These calculated values have been blurred a little, so none is exact

Formula, Space group, Case, Method, Remark, Result
baddeleyite-type HfO2, -, Al on Hf's site next to interstitial Cu, approximate HSE06, -, energy released by the reaction Al_Hf(-1) + Cu_i(+1) → Al_Hf–Cu_i(0) 1.15 eV
GeO2, P42/mnm, "Ag_int carrying total charge +2, rutile, unpaired electrons: 1", approximate r2SCAN, -, energy barrier for diffusion (excluding formation) (along [0 0 1]) 0.07 eV
HfSiO4, I41/amd, "vacancy-mediated fluorine diffusion, zircon-type, on O's site, paired with a vacancy of O, charge +1", approximate HSE06, -, rate-limiting migration barrier (in all three dimensions) 3.88 eV
wurtzite GaN, -, complex of an As atom occupying a N site and a Ca atom occupying a Ga site, approximate HSE06, As_N–Ca_Ga(+4) can rearrange into a lower defect; As_N–Ca_Ga(+4) may not be converged; As_N–Ca_Ga can rearrange into a lower defect; the host may rearrange around As_N–Ca_Ga(+4), "+4/+3 level, VBM-referenced 0.74 eV"
α-Al2O3, -, vacancy on the O sublattice directly beside a single Y atom replacing Al, approximate HSE06, -, thermodynamic charge transition level (+2/+1) from the valence band 3.57 eV
anatase TiO2, -, first-neighbour pair formed by a vacant Ti site and the F-on-O substitution, approximate HSE06, the host may rearrange around F_O–v_Ti(+2); the host may rearrange around v_Ti(0), fixed-charge binding energy for F_O(+1) + v_Ti(0) + h⁺ → F_O–v_Ti(+2) 0.69 eV
monoclinic ZrO2, P21/c, Ta occupying one Zr site next to the Zr vacancy, approximate HSE06, the host may rearrange around Ta_Zr–v_Zr(0), 0/-3 level relative to the VBM 1.86 eV
"crystalline InGaZnO4, with Ga and Zn ordered in rows", -, complex of interstitial F and Li occupying one Zn site at nearest-neighbour separation, approximate HSE06, Li_Zn–F_i(0) can rearrange into a lower defect; Li_Zn–F_i can rearrange into a lower defect, 0/-1 level relative to the VBM 0.95 eV
wurtzite AlN, -, nearest-neighbour pair of C occupying one N site and substitutional Ga on the Al site, approximate HSE06, -, energy gain upon C_N(0) + Ga_Al(0) → C_N–Ga_Al(0) 0.6 eV
4H-SiC, -, nearest-neighbor pair of a F interstitial and C substituting for Si, approximate HSE06, C_Si–F_i can rearrange into a lower defect, binding energy of the pair in charge state -1 0.22 eV
α-quartz SiO2, -, nearest-neighbor pair of phosphorus in place of one silicon atom and a carbon atom occupying an oxygen site, approximate HSE06, C_O–P_Si(-1) is lower with its parts further apart; C_O–P_Si(-3) has rearranged away from the named sites; the host may rearrange around C_O–P_Si(-3); C_O–P_Si(-3) may not be converged; at or just beyond a band edge in HSE06, E(-1/-3) − E_VBM 8.21 eV
diamond cubic Si, -, Au at a site normally held by Si with the Cr interstitial as its nearest neighbour, approximate HSE06, -, E_B (neutral) 1.47 eV
C (carbon), No. 227, "vanadium interstitial migration, diamond-cubic, q = +1", approximate DFT (r2SCAN), -, 3D migration barrier 3.67 eV
beta-Ga2O3, C2/m, C on O's site next to interstitial Ga, approximate HSE06, -, binding energy for E_F pinned at the conduction band's bottom 3.3 eV
Si2N2O, Cmc21, "interstitial K atom carrying total charge +1, orthorhombic", approximate r2SCAN, -, migration barrier (along [0 0 1]) 0.78 eV
cubic Sc2O3, Ia-3, Mg at a site normally held by Sc and one Si atom in place of a host Sc atom on neighbouring sites, approximate HSE06, -, neutral-state association energy 5.36 eV